Surrogate-model predictions for materials that may not exist (not first-principles results).

ML-HSEsol gives Mg2ZnP2 [P3m1] an ε_s of 21.8.